Machine-learning estimates, not calculations

With ML-estimated HSE06, we obtain for a complex of a S_Ge substitution and a Na atom at an interstitial site in germanium an energy released by the reaction S_Ge(0) + Na_i(+1) + 2 e⁻ → S_Ge–Na_i(-1) of 0.68 eV.